Surrogate-model predictions

Within estimated r²SCAN+rVV10, Ir₂P(100)/AlInN₂(100) [wurtzite (11-20)] (remark: this method failed a lab check: work of separation) is found to have an ideal work of separation of 3.05 J m⁻².